Ga$_{2}$P$_{3}$Zn (#44) by ML-r2SCAN → plasma frequency 3.82 eV
B$_{2}$Fe$_{3}$Gd (#191) by ML-r2SCAN → plasma frequency 3.15 eV